# ML estimates for real and hypothetical materials

- glassy Si–Mg–O–N (30.7 at.% Si, 8.2 at.% Mg, 44 at.% O and 17.1 at.% N): ML-r2SCAN+rVV10 (remark: a learned potential made the glass) gravimetric density 2.68 g/cm3